Estimated by a model fitted to DFT

| formula | space group | system | method | result |
|---|---|---|---|---|
| 2H-AlN | - | V_Al-Be_i associate | estimated DFT-HSE06 | binding energy (positive if they attract) (v_Al(-3) + Be_i(+2) → v_Al–Be_i(-1)) 5.7 eV |
| 4H-SiC | P63mc, #186 | Be substituting for C complexed with vanadium in an interstitial position | ML-predicted DFT-HSE06 | binding energy (positive if they attract) (Be_C(-1) + vanadium_i(+2) → Be_C–vanadium_i(+1)) 3.43 eV |
| m-HfO2 | - | P_Hf-F_i associate | ML-estimated DFT-HSE06 | binding energy (positive if they attract) (between neutral defects) 3.86 eV |
| 2H-WS2 | P63/mmc | C on S's site next to interstitial Be | surrogate DFT-HSE06 | binding energy (positive if they attract) (Fermi level at the valence band's top) 2.06 eV |